The room-temperature ML-estimated E_g of Li<sub>2</sub>Cd<sub>0.96</sub>Fe<sub>0.04</sub>SnS<sub>4</sub> is 2.78 eV.

The room-temperature ML-estimated E_g of Fe<sub>2</sub>GeSb<sub>2</sub>Se<sub>2</sub> is 0.98 eV.